The following values are all machine-learning estimates of the named functional's results, rather than calculations or measurements. Some random noise has been added.

Note that the ML-predicted r²SCAN relaxed work of separation (cost per unit area of detaching the film, with the impurity on the more favourable face) for the silver(111)-on-Mo-ended A15-structured trimolybdenum silicide (001) interface carrying 3/4 ML of Cl (remark: not checked against measurements) is about 0.5 J/m2.
The relaxed separation energy per unit area for molybdenum(110) on B-ended aluminium diboride-structured titanium diboride (0001) with H at 3.2 atoms per nm² where the two meet (remark: not checked against measurements), according to ML-predicted r²SCAN, is 5.01 J/m2.
The relaxed film-substrate work of separation for an interface holding C impurities at 9.4e14 cm⁻² between cadmium(0001) and M′-fergusonite-structured yttrium tantalate (-111) (remark: not checked against measurements), according to ML-predicted r²SCAN, is 0.1 J/m2.
With the ML-predicted r2SCAN+rVV10 functional, the work of separation (relaxed, with the impurity staying on whichever surface gives the lower energy) for platinum(001) on rutile-structured ruthenium dioxide (110) with 0.38 ML of B between them (remark: this method has passed no lab check, and failed one on pairs that react) works out to about 2.1 J/m2.
The ML-predicted r2SCAN+rVV10 number for the work of adhesion (energy per area to part the interface into relaxed surfaces, leaving the impurity where the energy is lower) of a film of silver(001) on Ta-ended 211 MAX-structured Ta₂AlC(0001) with 10.2 atoms/nm² of B at the interface (remark: this method has passed no lab check, and failed one on pairs that react) is about 2.6 J/m2.
For the cobalt(0001)/rock salt-structured titanium carbide (110) boundary decorated with 11.4 Mn atoms per square nanometre (remark: not checked against measurements), the relaxed work of adhesion at the ML-predicted r²SCAN level of theory is 4.6 J/m2.
Estimated relaxed separation work for the nickel(001)/rock salt-structured vanadium carbide (001) junction incorporating C impurities at 1.3e15 cm⁻² (remark: this method has passed no lab check, and failed one on pairs that react) (ML-predicted r2SCAN+rVV10): 2.1 J/m2.
Estimated separation energy per unit area (after relaxation, impurity kept on the side that minimizes the energy) for copper(111) deposited over 8.1e14 B atoms per square centimetre on calcium hexaboride-structured yttrium hexaboride (111) (remark: not checked against measurements) (ML-predicted r²SCAN): 2.1 J/m2.
If you need the relaxed work of separation for the palladium(111)/wurtzite-structured zinc oxide (11-20) junction incorporating an amount of Cl equivalent to 0.69 ML (remark: not checked against measurements), ML-predicted r²SCAN gives about 0.3 J/m2.
In the case of ruthenium aluminide (110) on Sr-ended orthorhombic perovskite-structured strontium hafnate (101) with B at an areal density of 4.5 nm^-2 between them (remark: not checked against measurements), the interfacial work of separation from ML-predicted r²SCAN is 1.96 J/m2.
Next is the copper(001)/Al-ended 211 MAX-structured vanadium aluminum carbide (0001) boundary decorated with H at an areal density of 4.0 nm^-2 (remark: this method has passed no lab check, and failed one on pairs that react), where ML-predicted r2SCAN+rVV10 puts the relaxed adhesion energy (work per area to split the interface, minimized over which surface keeps the impurity) at 3.4 J/m2.
Question: For sodium(110) on Sn-ended 211 MAX-structured zirconium tin carbide (0001) with 11.2 atoms of F per square nanometre trapped beneath the film (remark: not checked against measurements), what is the film-substrate work of separation (including relaxation, with the impurity remaining on the surface where it is more stable) in ML-predicted r²SCAN? Answer: 1.50 J/m2.
Estimated film-substrate work of separation (including relaxation, with the impurity remaining on the surface where it is more stable) for the interface between iron(110) and La-ended X1 oxyorthosilicate-structured lanthanum oxyorthosilicate (010) containing an amount of N equivalent to 0.45 ML (remark: this method failed a lab check: a work of adhesion's change between two substrates) (ML-predicted r2SCAN+rVV10): 1.2 J/m2.
Modelling indium(101) on alumina(100) (β-gallia type) with B at 1/2 monolayer coverage trapped beneath the film (remark: not checked against measurements) with ML-predicted r²SCAN, one finds that the film-substrate work of separation (including relaxation, with the impurity remaining on the surface where it is more stable) is about 0.1 J/m2.
ML-predicted r2SCAN+rVV10 puts the interfacial work of separation (both surfaces relaxed, impurity retained by the one that binds it more strongly) for the interface between palladium(111) and C-ended tungsten carbide-structured tungsten carbide (0001) containing an amount of Al equivalent to 0.85 ML (remark: this method has passed no lab check, and failed one on pairs that react) at about 4.72 J/m2.
